Within ML-r2SCAN, amorphous Si72Al21La7 oxide (remark: a learned potential made the glass) is found to have a formation energy of -3.01 eV/atom.
melt-quenched amorphous Ga0.06Ge0.13Te0.69S0.12 was studied in ML-r2SCAN+D3 (remark: a learned potential made the glass), where its formation energy equals -0.03 eV/atom.
melt-quenched amorphous Ga0.1Si0.12Se0.63S0.15 was studied in ML-r2SCAN+D3 (remark: a learned potential made the glass), where its formation energy equals -0.27 eV/atom.
Within ML-r2SCAN, melt-quenched amorphous silicon aluminum lanthanum oxynitride (Al/(Si+Al+La) = 0.29, La/(Si+Al+La) = 0.22, N/(N+O) = 0.39) (remark: a learned potential made the glass) is found to have a formation energy of -2.40 eV/atom.